According to ML-r²SCAN with HSE06 band edges, WSi2 on Ge(111) (remark: this method failed a lab check) has an electron barrier of 0.69 eV.
At the ML-r2SCAN meta-GGA level, Ta₄Nb₈Pt₃C₆ in F4̄3m, cubic (remark: without LO-TO splitting) shows a highest zone-center phonon of 695 cm⁻¹.
According to ML-HSE06 hybrid DFT, Sb incorporated on the Se sublattice (Sb_Se) in CsHgAuSe₂ in Cmme, orthorhombic (remark: further charges may be stable) has a transition level above valence band (0/-1) of 0.86 eV.
According to ML-r2SCAN meta-GGA, Mg₄Sc₃Zr₇Co₈Cu₃Si₆Sb₄ in Cm, monoclinic has a shear modulus of 79 GPa.
According to ML-r²SCAN+rVV10, ML InSe on a Pt (100) electrode has a unrelaxed work of separation of 1.39 J/m².
At the ML-r²SCAN+rVV10 with HSE06 band edges level, ML MoTe₂ on an Ag (100) electrode (remark: this method failed a lab check) shows an electron barrier of 0.47 eV.
At the ML-r²SCAN+rVV10 level, bilayer Mg3Ge4O10(OH)2 (remark: this method failed a lab check) shows a work of separation of 0.316 J/m².
At the ML model of an optimally tuned hybrid with spin-orbit coupling level, Cd₂ScNbO₆ in P2₁/c, monoclinic shows an estimated band gap of 4.51 eV.
According to ML-HSE06 + SOC, an Al₀.₅In₀.₅Sb/Cd₀.₇₅Mg₀.₂₅S₀.₅Se₀.₅ heterostructure on a (001) GaSb substrate (remark: this method failed a lab check) has a hole barrier from the first layer into the second of 1.76 eV.
According to an ML model of a dielectric-dependent hybrid + SOC, a SrHfO₃/PbTi₀.₇₅Zr₀.₂₅O₃ heterostructure on a (001) KTa₀.₅Sb₀.₅O₃ substrate (remark: this method failed a lab check) has an electron barrier from the first layer into the second of -2.45 eV.
At the ML-r2SCAN meta-GGA level, Mg₃Ni₁₂Al in P4/mmm, tetragonal shows a plasma frequency of 4.25 eV.
According to ML-r²SCAN+rVV10, Ba₉Ge₃Te₈Se₄ in Pmm2, orthorhombic has a shear modulus of 17.1 GPa.